Surrogate-model predictions

4H-SiC, Fe interstitial migration, q = +1 | surrogate r2SCAN | migration barrier 2.23 eV
HfO2 (space group P21/c), Ti migration by the interstitial mechanism, monoclinic, charge +1 | estimated r2SCAN | migration barrier 2.87 eV
zinc-blende GaAs, Al interstitial migration, q = -1 | surrogate r2SCAN | migration barrier 1.11 eV
zinc-blende ZnTe, Bi interstitial migration, q = +2 | ML-predicted HSE06 | migration barrier 1.09 eV
SiO2 (space group P3221), H migration by the interstitial mechanism, α-quartz, charge -1 | ML-estimated r2SCAN | migration barrier 0.75 eV
rutile TiO₂, Mn interstitial migration, q = +3 | ML-predicted r2SCAN | migration barrier 1.1 eV
Pt (space group Fm-3m), B migration by the vacancy mechanism, fcc, on Pt's site, paired with a vacancy of Pt | ML-estimated r2SCAN | migration barrier 0.81 eV
rutile GeO₂, migration of the Cu_Ge–V_Ge pair, q = -6 | ML-estimated r2SCAN | migration barrier 2.31 eV